According to ML-r2SCAN+rVV10, bilayer CoO(OH) (remark: this method failed a lab check) has a work of separation of 0.877 J/m². According to ML-r2SCAN meta-GGA, a Eu contact on CdZnTe₂(110) has an interface energy of -3.91 J/m². According to ML-HSE06 on a learned potential's paths, lead vacancy diffusion in Pb₄PtHf₃O₁₂ (lead platinum hafnium oxide) (I4mm) (ion charge: 2, path: the easiest) has a migration barrier of 3.11 eV. According to ML-r2SCAN+rVV10, a dilute Pd solute in Sb (R-3m) has a heat of solution from its element of 0.13 eV. According to ML-r2SCAN meta-GGA, largely disordered Ti3Pt on amorphous SiO2 (remark: a learned potential made the glass; this method failed a lab check) has an effective work function of 3.77 eV. At the ML-r2SCAN+rVV10 with HSE06 band edges level, the Ag(111)–Sb₂O₃(100) interface shows an electron barrier of 1.05 eV. At the ML-r2SCAN+rVV10 level, the Au–Sc antisite pair in BiAuSc₂O₆ (bismuth gold scandium oxide) (Cm) (charge: 0) shows an energy to exchange two nearby atoms of 1.70 eV. According to ML-r2SCAN+rVV10, Ge₀.₅₃Te₀.₃₅As₀.₁₂ glass (remark: a learned potential made the glass) has a density of 5.40 g/cm³. According to ML-r2SCAN meta-GGA, amorphous Si84La16 oxide (remark: a learned potential made the glass) has a formation energy of -3.04 eV/atom. At the ML-r2SCAN meta-GGA level, the (110) surface plane of BaPbTi₂O₆ (barium lead titanium oxide) (P4mm) shows an ionization energy of 5.83 eV. At the ML-r2SCAN+U level, CoInCrO4 (P4122) shows a mean electron mass of 0.38 m_e. According to ML-RPBE, the (110) surface of HfPRuS2 (Pm) has an adsorption energy of O by RPBE of -0.09 eV. According to ML-r2SCAN meta-GGA, the Y₃O₃N(202̄1) surface (P6₃/m) has a surface energy of 1.14 J/m2. At the ML-r2SCAN meta-GGA level, the (001) surface plane of SrPd₂Ga₅ intermetallic (Immm) shows a surface energy of 0.97 J/m2. At the ML-r2SCAN meta-GGA level, a stack with Sr oxide between amorphous SiO₂ and amorphous HfO₂ (remark: a learned potential made the glass; this method failed a lab check; the HfO2 is largely crystalline) shows a threshold shift of -1.148 V. According to ML-r2SCAN+rVV10, the P₂Se₃(100) surface (P2₁/c) (from the bulk band edges) has an ionization energy of 5.61 eV.